# Estimates from a network trained on simulations for materials that may not exist (not first-principles results)

[an ML model of a learned potential] a-SiYTaON (17.3 at.% Si, 13.2 at.% Y, 6.2 at.% Ta, 50 at.% O and 13.3 at.% N): density (d) = 4.67 g/cm^3